Estimates, from a fitted model

Columns: ML-estimated band gap [eV]; ML-estimated Debye temperature [K]; ML-estimated polycrystalline shear modulus [GPa]; ML-estimated formation enthalpy [eV/at.]
Bi4Sr7Se13 (space group C2/m) | 1.0 205 23.2 -1.41
Ca2ClO3Y | 5.6 444 46.8 -3.45
Ca0.92Sr0.08Te | 3.6 242 25.9 -1.90
CsTaWO5.94Sb0.06 | 3.5 313 51 -2.60
Li2LaNdO4 | 5.0 413 55 -3.11
BaZnGeSe3.92O0.08 | 2.5 201 17.3 -1.13
Cu2GeSe0.8S2.2 | 1.5 297 29.2 -0.36
Cu1.81Ni0.19O | 2.4 203 13.0 -0.65
SrOF | 4.8 390 39.3 -3.25
K2Hg3I8 | 2.5 92.7 5.4 -0.72
Rb4Y2Cu4Sn2S11 | 1.9 247 21.3 -1.21
Fe1.2Ga0.8O3 | 2.1 584 76 -1.91
KIn0.99Al0.01SnSe4 | 2.0 150 9.0 -0.78
Cd0.08Zn0.92Te | 2.2 219 22.3 -0.59
BaSmBS4 (space group P21/m) | 3.1 261 24.2 -1.80
Na4Cd(GeSe3)2 | 2.4 200 13.8 -0.92
Si2H6PbO8 | 4.8 355 21.5 -1.76
InO | 1.7 274 28.6 -1.59
H2FeO3 | 2.0 478 34.8 -1.19
Co0.5Fe0.5O | 2.5 460 57 -1.40
Cr0.9P0.1MnSbO6 | 1.8 586 102 -1.95
Sr6V4Se11O5 | 0.9 208 16.7 -1.90
BiOBr0.17I0.83 | 1.7 150 19.8 -1.01
KBr5Pb2 | 3.5 124 8.1 -1.23
LiEuAsSe4 | 1.3 182 13.8 -1.05
LaAs3O9 | 5.0 362 34.7 -2.00
I6K2RbY | 3.7 113 5.4 -1.67
Rb6Ag4Te3P2S7 | 2.1 164 10.4 -0.79
AsNCl2 | 3.9 154 5.3 -0.28
IN | 2.1 120 6.3 0.57
Ga2SnTe3 | 0.68 188 17.9 -0.43
NaPr(MoO4)2 | 3.8 335 30.6 -2.52